Estimated by a model fitted to DFT

We ran ML-HSE06 on the Ca_Si-N_O complex in α-quartz SiO2 (remark: shallow levels aren't counted) and found that its -2/-3 ionization level above the VBM is 5.73 eV.